Machine-learning estimates for known or invented materials:

| compound | space group | case | method | remark | result |
|---|---|---|---|---|---|
| K$_3$Au$_5$In | Imma | - | ML-DFT-r2SCAN | - | rigidity modulus 19 GPa |
| MnCo$_5$Si$_3$Pt$_6$Au | Pnma | - | ML-DFT-r2SCAN | - | bulk modulus B$_0$ 203 GPa |
| LaCeSe$_2$S | P6$_3$mc | - | ML-r2SCAN, quasi-harmonic to first order | - | r²SCAN orientation-averaged coefficient of linear thermal expansion at room temperature 11 ppm/K |
| ZnScInTe$_3$ | Pnma | - | ML-r2SCAN+rVV10 | - | hole effective mass 0.5 m0 |
| 1L ZrS$_3$ supported on Cd(10$\bar{1}$0) | - | - | ML-r2SCAN+rVV10 | - | unrelaxed W$_{sep}$ 0.4 J/m² |
| Ag$_2$Zn$_2$SiO$_5$ | P6$_3$ | (12$\bar{3}$0) surface | ML-DFT-r2SCAN | - | VBM depth below vacuum 5.8 eV |
| RbN$_3$ | P4/mmm | - | ML-r2SCANh | without LO-TO splitting | highest Γ-point phonon frequency 2191 cm^-1 |
| SrZnSi | P63/mmc | (0001) surface | ML-DFT-r2SCAN | - | surface energy σ 1.1 J/m² |
| rhombohedral Al$_2$O$_3$(0001) grown on mullite-type Bi$_2$Al$_4$O$_9$(100), lattice match 2 | - | - | ML-r2SCAN+rVV10 | this method failed a lab check | ideal work of separation (W$_{sep}$) 1.4 J/m² |
| Sr$_2$GaSi$_2$ | C2/m | - | ML-DFT-r2SCAN | - | Drude plasma energy ħΩ_p 2.4 eV |
| K$_2$GeO$_2$S | Cmcm | - | ML-DFT-HSE06 | - | electronic contribution to the dielectric constant 2.9 |
| CaSrAuGe | F-43m | - | ML-DFT-r2SCAN | - | Drude plasma energy ħΩ_p 4.7 eV |
| I-4 BPO4(100) on F-43m GaAs(110) | - | - | ML-r2SCAN+rVV10 with HSE06 band edges | - | hole barrier from the film into the substrate -6.6 eV |
| CaIr/a-SiO$_2$ stack | - | - | ML-DFT-r2SCAN | a learned potential made the glass; this method failed a lab check | eWF 3.0 eV |
| LaGaO$_3$(010) covered by Mo(110) | - | - | ML-r2SCAN+rVV10 | this method failed a lab check | separation work 3.0 J/m² |
| Mg$_2$TaN$_3$ | C2/m | Sc at the Ta position | ML-DD-RSH-CAM | further charges may be stable | (0/-) thermodynamic transition level above the valence band edge 0.0 eV |
| Ti$_8$Nb$_4$Sn$_5$C$_8$ | P$\bar{6}$m2 | - | ML-DFT-r2SCAN | - | predicted electronic band gap 0.0 eV |
| YBeCd$_2$Fe$_2$Co | C2 | - | ML-DFT-r2SCAN | - | bulk modulus B$_0$ 92 GPa |
| ZrNiO4 | P2/c | (001) surface, from the bulk band edges | ML-r2SCAN+U | - | VBM depth below vacuum 7.5 eV |
| ZnBi$_3$ | P$\bar{4}$m2 | neutral missing Bi atom, Bi-rich limit | ML-DFT-r2SCAN | - | E$_{form}$ 0.7 eV |
| junction between SrGeO$_3$ and La$_{0.5}$Y$_{0.5}$ScO$_3$, coherently strained to (001)-oriented SrTiO$_3$ | - | - | an ML model of a dielectric-dependent hybrid + spin-orbit coupling | this method failed a lab check | hole barrier from the first layer into the second layer -0.1 eV |
| TiSb/AlGaN$_2$(000$\bar{1}$) contact | - | - | ML-r2SCAN with HSE06 band edges | this method failed a lab check | Schottky barrier height for electrons 1.1 eV |
| Hf$_2$Mg$_3$Mo$_3$S$_2$O$_{14}$ | P$\bar{1}$ | - | ML-r2SCANh | without LO-TO splitting | highest Γ-point phonon frequency 931 cm^-1 |
| Sr$_2$Al$_2$S$_5$ | Pbca | - | ML-r2SCAN+rVV10 | - | formation enthalpy -1.9 eV per atom |
| Zn$_7$Mo$_6$O$_{24}$ | P$\bar{1}$ | - | ML-DFT-HSE06 | - | electronic contribution to the dielectric constant 3.7 |
| ZnZr on amorphous ZrO2 with 4.5 O/nm² between them | - | - | ML-DFT-r2SCAN | a learned potential made the glass | rigid work of separation 4.0 J/m² |
| V$_2$Co$_9$Ni | P4/mmm | (112) surface | ML-DFT-r2SCAN | - | electron work function 4.9 eV |
| Ga2Ti2O7 | F222 | Si on Ga's site | ML-DFT-HSE06 | further charges may be stable | (+/0) thermodynamic transition level above the valence band edge 4.1 eV |
| monoclinic CsGaGe2Te4 | P21/c, monoclinic | (120) face | ML-r2SCAN+rVV10 | - | surface energy σ 0.3 J/m² |
| Ni7Ga3 | C2/m | - | ML-DFT-r2SCAN | - | electron-phonon resistivity at 300 K 18 uOhm cm |
| Sm$_3$ONS$_2$ | C2/m | missing O atom | ML-r2SCAN with HSE06 band edges | further charges may be stable; 4f levels left out | (+/0) thermodynamic transition level above the valence band edge 2.7 eV |
| Sc$_2$ZrIn | P4mm | - | ML-DFT-r2SCAN | - | predicted electronic band gap 0.0 eV |